## P-6m2 TaN(10-10) on Pm-3m K3AuO(110)
ML-r2SCAN+rVV10 results
remark: this method failed a lab check
work of separation: 0.65 J/m²